Estimates, from a fitted model

Mn3N1.8915Cu0.0585 sample notes — ML-estimated formation energy should be -0.41 eV/atom.
In Bi0.44In1.56Se3, ML-estimated band gap is 1.94 eV.
The ML-estimated band gap of BaLi2Sn2S5 has a value of 1.79 eV.
Just to confirm, the room-temperature ML-estimated hardness H of Nb3B6S2 is 17.0 GPa.
We take the ML-estimated Young modulus of In3TaO7 to be 200 GPa.
Worth remembering: V0.94Nb0.06 has an ML-estimated Young's modulus E of 112 GPa.
The tabulated ML-estimated mean atomic volume of MnSb4Br6 is 31.4 Å³.
Students should remember that Co0.7Pt1.3 has an ML-estimated C12 of 129 GPa.
Students should remember that Au2CoP has an ML-estimated formation enthalpy of -0.06 eV/atom.
The ML-estimated average volume per atom of Rb2AgLaB2O6 is close to 15.50 Å³.
> what's the room-temperature ML-estimated Debye temperature of Sr3Ta2MnO9?
410 K
OK so ZnAl0.36Ga1.64O4 (space group No. 227) has an ML-estimated direct gap of 5.04 eV.
Here, PBi0.0225Sb0.1275 has an ML-estimated band gap of 1.09 eV.
# ML-estimated static dielectric constant of Ni0.99Fe0.01O: 11.3
So the ML-estimated shear modulus of Zr0.7Cd0.3O2 is 65 gigapascals.
The ML-estimated volume per atom associated with Ga4GeC3.96B0.04 is 13.30 Å³.